Predictions of a model fitted to DFT for materials that may not exist (not first-principles results)

Calculations on the tetragonal Mn2OsPb (001) surface (space group P4/mmm, tetragonal) with ML-r2SCAN yield a specific surface energy of 0.52 J m-2.